{"compound": "Cr2TaMo", "space_group": "Immm, #71", "method": "ML-r2SCAN", "sunlight absorbed by an opaque piece [%]": 39}
{"compound": "In2Se5", "space_group": "I4/m, #87", "method": "ML-r2SCAN+rVV10 shifted to the HSE06 gap", "efficiency of an ideal solar cell 0.5 μm thick by direct absorption [%]": 17}
{"compound": "K2Cr4O13", "space_group": "P21/c, #14", "method": "ML-r2SCAN + SOC", "conduction spin splitting coefficient α [eV Å]": 0.000}
{"compound": "BeEr5Zn4", "space_group": "P4/mmm, #123", "method": "ML-r2SCAN", "interband ε2 (1.25 eV)": 18}
{"compound": "ScSCl", "space_group": "Pmmn", "method": "ML-HSE06", "estimated least direct gap with spin-orbit coupling [eV]": 3.1}
{"compound": "SrRhGa6", "space_group": "P4/mmm, #123", "method": "ML-r2SCAN", "volume [Å³ per atom]": 19}
{"compound": "Ca4SBr6", "space_group": "Imm2", "method": "ML-r2SCAN shifted to the HSE06 gap + SOC", "birefringence at long wavelengths": 0.021}
{"compound": "Pb(111) on top of PbI2(0001) [4H polytype]", "method": "ML-r2SCAN+rVV10 with HSE06 band edges", "remark": "this method failed a lab check", "hole barrier [eV]": 2.7}
{"compound": "Ga2NpF6", "space_group": "P-3m1", "method": "ML-r2SCAN+rVV10 shifted to the HSE06 gap", "direct absorption at 589 nm [per μm]": 0}
{"compound": "Ca2YIr3Pd3Pt", "space_group": "R-3, #148", "method": "ML-r2SCAN", "estimated band gap with spin-orbit coupling [eV]": 0.0}
{"compound": "La3GeTe2", "space_group": "Immm", "method": "ML-r2SCAN+rVV10", "reflectance (550 nm) [%]": 30}
{"compound": "La2YGaCu2B2O11", "space_group": "P21/c, #14", "method": "ML-r2SCAN+U", "largest atomic moment [μB]": 0.7}
{"compound": "Y2AgGe2", "space_group": "Amm2", "method": "ML-r2SCAN", "sunlight absorbed by an opaque piece [%]": 51}
{"compound": "LaNi4Sb12", "space_group": "Im-3, #204", "method": "ML-r2SCAN", "largest atomic moment [μB]": 0.20}
{"compound": "Cu4Te2SI", "space_group": "I-42m, #121", "method": "ML-r2SCAN", "vibrational free energy (50 K) [meV/atom]": 24}
{"compound": "Ni2PdSe4", "space_group": "Fd-3m, #227", "method": "ML-r2SCAN", "reflectance (633 nm) [%]": 59}